ML estimates (not simulated directly)

| compound | method | remark | result |
|---|---|---|---|
| In0.0625Al0.625Ga0.3125N/CdZnO (Cd content 6.25%) heterojunction, (0001) orientation, at the in-plane lattice constant of GaN | ML-HSE06 + spin-orbit coupling | this method failed a lab check | conduction band discontinuity ΔEc (positive if higher in Cd0.0625Zn0.9375O) -1.1 eV |
| InAs/In0.75Al0.25As0.5Sb0.5 heterojunction, (001) orientation, at the in-plane lattice constant of GaSb | ML-HSE06 + spin-orbit coupling | this method failed a lab check | conduction band discontinuity ΔEc (positive if higher in In0.75Al0.25As0.5Sb0.5) 0.6 eV |
| In0.6875Ga0.3125As0.375P0.625/GaAsSb (Sb content 81.25%) heterojunction, (001) orientation, at the in-plane lattice constant of InP | ML-HSE06 + spin-orbit coupling | this method failed a lab check | conduction band discontinuity ΔEc (positive if higher in GaAs0.1875Sb0.8125) 0.5 eV |
| Cd0.1875Mg0.8125S0.5Te0.5/InP heterojunction, (110) orientation, at the in-plane lattice constant of GaAs | ML-HSE06 + spin-orbit coupling | this method failed a lab check | conduction band discontinuity ΔEc (positive if higher in InP) -0.3 eV |
| InAsP (P content 81.25%)/In0.25Al0.75As0.6875Sb0.3125 heterojunction, (001) orientation, at the in-plane lattice constant of In0.25Al0.75P | ML-HSE06 + spin-orbit coupling | this method failed a lab check | conduction band discontinuity ΔEc (positive if higher in In0.25Al0.75As0.6875Sb0.3125) 0.2 eV |
| In0.1875Ga0.8125As0.625Sb0.375/Hg0.1875Cd0.8125S0.6875Se0.3125 heterojunction, (001) orientation, at the in-plane lattice constant of In0.375Al0.625As | ML-HSE06 + spin-orbit coupling | this method failed a lab check | conduction band discontinuity ΔEc (positive if higher in Hg0.1875Cd0.8125S0.6875Se0.3125) -0.5 eV |
| InAs0.375P0.375Sb0.25/Al0.0625Ga0.9375As0.875P0.125 heterojunction, (001) orientation, at the in-plane lattice constant of InP | ML-HSE06 + spin-orbit coupling | this method failed a lab check | conduction band discontinuity ΔEc (positive if higher in Al0.0625Ga0.9375As0.875P0.125) 0.3 eV |
| AlAsSb (Sb content 43.75%)/In0.5Al0.5As0.0625P0.9375 heterojunction, (001) orientation, at the in-plane lattice constant of In0.5Al0.5P | ML-HSE06 + spin-orbit coupling | this method failed a lab check | conduction band discontinuity ΔEc (positive if higher in In0.5Al0.5As0.0625P0.9375) 0.1 eV |
| InAs0.1875N0.8125/Hg0.1875Zn0.375Mg0.4375S0.4375Se0.5625 on In0.1875Al0.8125P(001) | ML-HSE06 + spin-orbit coupling | this method failed a lab check | conduction band discontinuity ΔEc (positive if higher in Hg0.1875Zn0.375Mg0.4375S0.4375Se0.5625) 0.8 eV |
| InAlAs (In content 12.5%)/GaAs heterojunction, (110) orientation, at the in-plane lattice constant of In0.49Ga0.51As | ML-HSE06 + spin-orbit coupling | this method failed a lab check | conduction band discontinuity ΔEc (positive if higher in GaAs) -0.7 eV |
| In0.6875Al0.3125As0.0625Sb0.9375/In0.1875Al0.6875Ga0.125Sb heterojunction, (001) orientation, at the in-plane lattice constant of In0.6875Al0.3125Sb | ML-HSE06 + spin-orbit coupling | this method failed a lab check | conduction band discontinuity ΔEc (positive if higher in In0.1875Al0.6875Ga0.125Sb) 0.4 eV |
| In0.9375Al0.0625As0.1875P0.8125/In0.375Ga0.625As0.3125Sb0.6875 heterojunction, (001) orientation, at the in-plane lattice constant of InP | ML-HSE06 + spin-orbit coupling | this method failed a lab check | conduction band discontinuity ΔEc (positive if higher in In0.375Ga0.625As0.3125Sb0.6875) 0.1 eV |
| ZnCdSe (Zn content 93.75%)/GaAs heterojunction, (110) orientation, at the in-plane lattice constant of Ge | ML-HSE06 + spin-orbit coupling | this method failed a lab check | conduction band discontinuity ΔEc (positive if higher in GaAs) 0.0 eV |
| GaAs0.8125Sb0.1875/In0.375Al0.625As on In0.0625Ga0.9375As(001) | ML-HSE06 + spin-orbit coupling | this method failed a lab check | conduction band discontinuity ΔEc (positive if higher in In0.375Al0.625As) 0.3 eV |
| GaAsSb (Sb content 87.5%)/In0.5625Al0.4375As0.3125Sb0.6875 heterojunction, (001) orientation, at the in-plane lattice constant of GaSb | ML-HSE06 + spin-orbit coupling | this method failed a lab check | conduction band discontinuity ΔEc (positive if higher in In0.5625Al0.4375As0.3125Sb0.6875) 0.2 eV |
| InP/Zn0.6875Cd0.3125Se0.25Te0.75 heterojunction, (001) orientation, at the in-plane lattice constant of InP | ML-HSE06 + spin-orbit coupling | this method failed a lab check | conduction band discontinuity ΔEc (positive if higher in Zn0.6875Cd0.3125Se0.25Te0.75) 0.6 eV |